- orthorhombic InSmO3(010) in Pnma, from the bulk band edges: ML-HSE06 (remark: 4f levels left out) ionization potential (IP) 6.63 eV